Output of a DFT surrogate for known or invented materials.

Formula & Functional & Unrelaxed work of adhesion [J/m2] \\
\hline
NbC(100)/1L Sb$_{2}$Te$_{3}$ junction & ML-r²SCAN+rVV10 & 0.7 \\
Td-WTe$_{2}$/1L WSi$_{2}$N$_{4}$ junction & ML-r²SCAN+rVV10 & 0.3 \\